Surrogate-model predictions

estimated HSE06 gives a single Co interstitial in the first coordination shell of the N interstitial in rutile TiO2 in P42/mnm (remark: shallow levels aren't counted) a ε(+3/+2) − E_V of 1.66 eV.
ML-estimated HSE06 predicts that S replacing an O atom next to a V_Sn vacancy in litharge-type SnO (remark: shallow levels aren't counted) has an energy of the 0/-1 transition above the valence band top of 0.36 eV.
surrogate HSE06 predicts that Li on Hf's site next to Mo on Hf's site in monoclinic HfO2 (remark: shallow levels aren't counted) has a position of the -2/-3 level above the VBM of 4.02 eV.
ML-HSE06 predicts that a nearest-neighbor pair of a carbon interstitial and zinc on the silicon site in 4H-SiC (remark: shallow levels aren't counted) has a transition level for +1/0 relative to the VBM of 0.68 eV.
estimated HSE06 predicts that Fe on Al's site next to interstitial Cl in α-Al2O3 (remark: shallow levels aren't counted) has a transition level above valence band (+1/0) of 2.85 eV.
ML-predicted HSE06 gives a Ta atom occupying a W site paired with Ta substituting for W in 2H-WSe2 (remark: shallow levels aren't counted) a -1/-2 level, VBM-referenced of 0.4 eV.
ML-predicted HSE06 gives Ti on the Y site next to Zr on the Y site in cubic Y2O3 (remark: shallow levels aren't counted) a thermodynamic charge transition level (+2/+1) from the valence band of 3.58 eV.
ML-HSE06 gives Y on In's site next to interstitial F in bixbyite In2O3 (remark: shallow levels aren't counted) a +1/0 level, VBM-referenced of 0.16 eV.
surrogate HSE06 predicts that a nearest-neighbor pair of an I_N substitution and a Cl atom occupying a N site in wurtzite AlN in P63mc (remark: shallow levels aren't counted) has a ε(+1/0) − E_V of 4.71 eV.
estimated HSE06 gives the nearest-neighbour configuration of one Ta atom in place of a host Zn atom and substitutional Ti on the Zn site in zinc-blende ZnS (remark: shallow levels aren't counted) a +2/+1 ionization level above the VBM of 1.61 eV.
ML-HSE06 predicts that Ga on Cd's site next to interstitial Cu in zinc-blende CdTe (remark: shallow levels aren't counted) has a +2/0 ionization level above the VBM of 1.48 eV.
estimated HSE06 gives the first-neighbour pair formed by Sr substituting for Ga and the Ga vacancy in zinc-blende GaAs in F-43m (remark: shallow levels aren't counted) a -2/-3 ionization level above the VBM of 0.92 eV.
estimated HSE06 predicts that the first-neighbour pair formed by Mo at a site normally held by Si and the Na interstitial in zircon, ZrSiO4 (remark: shallow levels aren't counted) has a thermodynamic charge transition level (+3/+2) from the valence band of 2.69 eV.
ML-predicted HSE06 predicts that C on O's site next to Mg on Zn's site in wurtzite ZnO (remark: shallow levels aren't counted) has a (0/-1) level measured from the valence band maximum of 1.94 eV.
estimated HSE06 gives Nb substituting for B next to substitutional Ti on the B sublattice in cubic BN (remark: shallow levels aren't counted) a transition level for -1/-2 relative to the VBM of 5.65 eV.
ML-HSE06 predicts that Cl substituting for O paired with a Cl interstitial in ceria (CeO2) in Fm-3m (remark: shallow levels aren't counted) has an energy of the +4/+2 transition above the valence band top of 0.57 eV.